Compound	Space group	Case	Theory	Remark	Result
amorphous 67.9SiO₂–19B₂O₃–13.1TeO₂ (mol%)	-	-	ML-DFT-r2SCAN	a learned potential made the glass	total dielectric constant (electronic + ionic) 4.54
I4/mmm Y2BiO2(001) on P21/c As2Se3(010)	-	-	ML-r2SCAN+rVV10 with HSE06 band edges	this method failed a lab check	Schottky barrier height for electrons 1.16 eV
GaRhNb₂	F4̄3m	-	ML-DFT-r2SCAN	-	enthalpy of formation -0.36 eV/atom
ZrZn₃S₅	Pmn2₁	-	ML-DFT-HSE06	-	enthalpy of formation -1.17 eV/atom
Al(111) coating on Ti-terminated Ti₂AlN(0001)	-	-	ML-r2SCAN+rVV10	this method failed a lab check	ideal work of separation (W_sep) 3.97 J/m²
Ba3YBi2Po9	P63/mmc	Bi and Y on each other's sites, charge: 0	ML-DFT-r2SCAN	-	formation energy of a close antisite pair 0.33 eV
ScF₃(100) [Pm3̄m] with a Gd₂BiO₂(101) [I4/mmm] overlayer	-	-	ML-r2SCAN+rVV10	this method failed a lab check	separation work 1.12 J/m²
Mg₂B₂O₅ (dimagnesium diborate)	P1̄	-	ML-DFT-r2SCAN	-	bulk elastic modulus 124 GPa
ZrCrAgS₄	Imma	-	ML-r2SCAN and PBEsol+U	-	εs 25.0
a-Ge₁₄Ga₄S₆₉Se₁₃	-	-	ML-r2SCAN+D3	a learned potential made the glass	formation energy -0.11 eV/atom
MoGd₆O₁₂	P1	-	ML-DFT-r2SCAN	-	εs 23.2
amorphous Al48Hf28Lu15Ta9 oxide	-	-	ML-DFT-r2SCAN	a learned potential made the glass	total dielectric constant (electronic + ionic) 13.4
Cmcm Sr3Sn2O7(100) on I41/amd Mg2NF(001), fit 2	-	-	ML-r2SCAN+rVV10 with HSE06 band edges	-	valence band offset Ev(Sr₃Sn₂O₇) − Ev(Mg₂NF) -1.83 eV
AgAlO₂(112̄0) [P6₃/mmc] with a PtTe₂(0001) [P3̄m1] overlayer	-	-	ML-r2SCAN+rVV10	this method failed a lab check	separation work 0.55 J/m²
HoLiS2	I41md	-	ML-r2SCANh	-	εs 20.1
Gd5V2O12	C2	-	ML-r2SCAN+U	-	electron effective mass 9.3 m_0